Surrogate-model predictions

When the Ti$_{2}$O$_{3}$(01-12)/LaZn(100) interface is calculated with ML-estimated r2SCAN+rVV10, the W$_{sep}$ is 2.15 J m⁻².
When P63/mmc Zr3Al3C5(0001) on P63/mmc AuSn(10-10) is calculated with ML-estimated r2SCAN+rVV10, the W$_{sep}$ is 2.05 J m⁻².
When the interface between Zn(0001) and Nb$_{2}$O$_{5}$(100) (B-type pentoxide structure) is calculated with ML-estimated r2SCAN+rVV10 (remark: this method failed a lab check: a work of adhesion's change between two substrates), the W$_{sep}$ is 0.55 J m⁻².
We ran ML-estimated r2SCAN+rVV10 on the BaZnF$_{4}$(010)/LaInO$_{3}$(001) interface and found that its W$_{sep}$ is 1.07 J m⁻².
We ran ML-estimated r2SCAN+rVV10 on the Pd$_{3}$S(001)/body-centered cubic W(100) interface and found that its W$_{sep}$ is 4.42 J m⁻².
When the interface between AgMg(110) and OsO$_{2}$(101) (rutile structure) is calculated with ML-estimated r2SCAN+rVV10 (remark: this method has passed no lab check, and failed one on pairs that react), the W$_{sep}$ is 2.16 J m⁻².
When Pm-3m LaPb3(100) on I-42m V3S(110) is calculated with ML-estimated r2SCAN+rVV10, the W$_{sep}$ is 1.69 J m⁻².
When the YB$_{12}$(111)/AgCl(100) interface is calculated with ML-estimated r2SCAN+rVV10 (remark: this method failed a lab check: work of separation), the W$_{sep}$ is 1.2 J m⁻².
We ran ML-estimated r2SCAN+rVV10 on Cmcm NiB(111) on I4/mcm Ta2Si(101) and found that its W$_{sep}$ is 4.32 J m⁻².
We ran ML-estimated r2SCAN+rVV10 on the PdCoO$_{2}$(01-12)/AgGaTe$_{2}$(101) interface (remark: this method failed a lab check: work of separation) and found that its W$_{sep}$ is 0.76 J m⁻².
When Pm-3m NiAl(111) on Pm-3m LaSn3(100) is calculated with ML-estimated r2SCAN+rVV10, the W$_{sep}$ is 2.75 J m⁻².
We ran ML-estimated r2SCAN+rVV10 on the interface between Au(111) and TiB(101) (FeB structure) (remark: this method has passed no lab check, and failed one on pairs that react) and found that its W$_{sep}$ is 2.88 J m⁻².